Machine-learning estimates, not calculations

monoclinic HfO2 (space group P21/c), Mo on Hf's site next to Ti on Hf's site
functional: ML-estimated DFT-HSE06
remark: shallow levels aren't counted
transition level above valence band (-1/-2): 4.77 eV

boron monoarsenide (space group F-43m), Ge interstitial migration, zinc-blende, q = +2
functional: ML-predicted DFT-HSE06
migration barrier: 1.88 eV

bixbyite yttrium sesquioxide, W–Y defect pair (W_{Y}–Y_{O})
functional: ML-DFT-HSE06
binding energy (positive if they attract) (W_Y(+1) + Y_O(+1) → W_Y–Y_O(+2)): 1.86 eV

InP (space group F-43m), C migration by the vacancy mechanism, zinc-blende, on P's site, paired with a vacancy of P, charge 0
functional: surrogate DFT-r2SCAN
migration barrier: 2.26 eV

aluminium nitride, S–Be defect pair (S_{N}–Be_{i})
functional: surrogate DFT-HSE06
binding energy (positive if they attract) (S_N(+1) + Be_i(+2) → S_N–Be_i(+3)): -1.17 eV

rutile germanium(IV) oxide (space group P4_2/mnm), Be–Cl defect pair (Be_{Ge}–Cl_{i})
functional: ML-predicted DFT-HSE06
remark: shallow levels aren't counted
transition level above valence band (0/-1): 1.39 eV

bixbyite scandium sesquioxide, C–Co defect pair (C_{i}–Co_{i})
functional: ML-DFT-HSE06
remark: shallow levels aren't counted
transition level above valence band (0/-1): 3.81 eV

alpha-Al2O3 (space group R-3c), B on Al's site next to interstitial Cu
functional: surrogate DFT-HSE06
remark: shallow levels aren't counted
transition level above valence band (0/-1): 6.39 eV

silicon(IV) oxide (space group P3_221), B interstitial migration, α-quartz, q = 0
functional: ML-DFT-r2SCAN
migration barrier: 2.02 eV

gallium monophosphide, Cl–vacancy defect pair (Cl_{P}–V_{Ga})
functional: ML-DFT-HSE06
binding energy (positive if they attract) (Cl_P(+2) + v_Ga(-2) → Cl_P–v_Ga(0)): 2.66 eV

HfZrO4 (space group Pc), interstitial Li next to interstitial Zr, an ordered alloy
functional: ML-DFT-HSE06
remark: shallow levels aren't counted
transition level above valence band (+3/+1): 4.21 eV

InGaZnO4 (space group P2/m), Al on In's site next to a vacancy of In, an ordered alloy
functional: ML-estimated DFT-HSE06
binding energy (positive if they attract) (Al_In(0) + v_In(0) → Al_In–v_In(0)): 0.36 eV

diamond cubic Si (space group Fd-3m), interstitial C next to interstitial Na
functional: ML-DFT-HSE06
binding energy (positive if they attract) (between neutral defects): 1.2 eV

beta-trisilicon tetranitride (space group P6_3/m), Ge–Sr defect pair (Ge_{Si}–Sr_{Si})
functional: ML-DFT-HSE06
remark: shallow levels aren't counted
transition level above valence band (-1/-2): 2.21 eV

BN (space group P63/mmc), Cr migration by the interstitial mechanism, hexagonal, charge 0
functional: ML-estimated DFT-HSE06
migration barrier: 0.21 eV

zinc-blende carborundum, S–W defect pair (S_{C}–W_{C})
functional: ML-DFT-HSE06
remark: shallow levels aren't counted
transition level above valence band (+4/+3): 0.93 eV

2H-moly disulfide (space group P6_3/mmc), Sc–vacancy defect pair (Sc_{Mo}–V_{Mo})
functional: surrogate DFT-HSE06
binding energy (positive if they attract) (between neutral defects): 1.11 eV

β-Ga2O3 (space group C2/m), Fe on Ga's site next to interstitial Mn
functional: ML-predicted DFT-HSE06
binding energy (positive if they attract) (Fermi level at the conduction band's bottom): 0.41 eV

gallium(III) antimonide, vacancy–Cr defect pair (V_{Sb}–Cr_{i})
functional: ML-estimated DFT-HSE06
binding energy (positive if they attract) (between neutral defects): 1.74 eV

CaF2 (space group Fm-3m), Si migration by the interstitial mechanism, fluorite-type, charge 0
functional: ML-predicted DFT-r2SCAN
migration barrier: 0.87 eV

gallium mononitride, C–Re defect pair (C_{Ga}–Re_{Ga})
functional: estimated DFT-HSE06
remark: shallow levels aren't counted
transition level above valence band (+4/+3): 0.37 eV

zinc monoxide, Mg–Re defect pair (Mg_{Zn}–Re_{Zn})
functional: ML-DFT-HSE06
remark: shallow levels aren't counted
transition level above valence band (+2/+1): 1.95 eV

zinc-blende GaAs (space group F-43m), As on Ga's site next to Zr on Ga's site
functional: ML-DFT-HSE06
remark: shallow levels aren't counted
transition level above valence band (+3/+2): 0.15 eV

hafnon (hafnium(IV) silicate), Al–Be defect pair (Al_{Si}–Be_{Si})
functional: surrogate DFT-HSE06
remark: shallow levels aren't counted
transition level above valence band (-1/-2): 1.92 eV